ML estimates for possibly hypothetical materials (not first-principles results)

When KNa5Fe4F24 [P1] is calculated with ML-r2SCAN+U and HSE06, the electronic dielectric constant is 2.3.
We ran ML-DFT (r2SCAN) on rhombohedral SrSn(BO₃)₂ [R3̄, #148] and found that its electronic dielectric permittivity ε_el (r2SCAN meta-GGA) is 3.0.
We ran ML-DFT (r2SCAN) on hexagonal Rb₂TiF₆ [P6₃, #173] and found that its electronic dielectric permittivity ε_el (r2SCAN meta-GGA) is 2.2.
When orthorhombic Ca₂SiO₄ [Pmma, #51] is calculated with ML-DFT (r2SCAN), the electronic dielectric permittivity ε_el (r2SCAN meta-GGA) is 2.9.
We ran ML-DFT (r2SCAN) on orthorhombic ordered Ge₀.₁₂₅Si₀.₈₇₅O₂ [Immm, #71] and found that its electronic dielectric permittivity ε_el (r2SCAN meta-GGA) is 3.4.
We ran ML-DFT (r2SCAN) on rhombohedral La₃YZr₄O₁₄ [R3̄m, #166] and found that its electronic dielectric constant is 4.4.
When orthorhombic Pt₃₁WS₃₂ [Imm2, #44] is calculated with ML-DFT (r2SCAN), the electronic dielectric permittivity ε_el (r2SCAN meta-GGA) is 13.
We ran ML-r2SCAN and r2SCAN+rVV10 on hexagonal LiBr [P6₃mc, #186] and found that its electronic dielectric constant is 2.7.
When orthorhombic SiTeS [P2₁2₁2₁, #19] is calculated with ML-HSE06, on the structure from r2SCAN+rVV10, the ε_∞ (HSE06) is 5.9.
We ran ML-hybrid DFT (HSE06) on orthorhombic CdC₁₀Rh₂H₈Br₂ [Cmmm, #65] and found that its electronic dielectric constant is 4.3.
We ran ML-hybrid DFT (HSE06) on monoclinic NH₄Cd₂F₅ [P2₁/m, #11] and found that its electronic dielectric constant is 2.3.
When Sr3Ca3U2S6O6 [P1] is calculated with ML-hybrid DFT (HSE06), the electronic dielectric constant is 4.6.
When orthorhombic Ac₃BSe₆ [Cmc2₁, #36] is calculated with ML-r2SCAN and r2SCAN+rVV10, the electronic dielectric constant is 6.0.
When trigonal Sc₂Te₃ [P31c, #159] is calculated with ML-DFT (r2SCAN), the electronic dielectric permittivity ε_el (r2SCAN meta-GGA) is 11.
When orthorhombic BaCoO₂Br [Cmcm, #63] is calculated with ML-r2SCAN+U and HSE06, the electronic dielectric constant is 3.5.
We ran ML-DFT (r2SCAN) on Ca3MoN4 [Pmn21] and found that its electronic dielectric permittivity ε_el (r2SCAN meta-GGA) is 4.9.